compound & theory & remark & interface separation energy [J m-2] \\
\hline
Nb$_2$Se(001)/PtAl(110) interface & ML-r2SCAN+rVV10 & this method failed a lab check & 1.75 \\
LiF(100)/MgPSe$_3$(0001) interface & ML-r2SCAN+rVV10 & this method failed a lab check & 0.23 \\
SrTiO$_3$(100)/TaC(100) interface & ML-r2SCAN+rVV10 & this method failed a lab check & 1.70 \\
hexagonal MoTe$_2$(0001)/MgB$_7$(001) interface & ML-r2SCAN+rVV10 & this method failed a lab check & 0.70 \\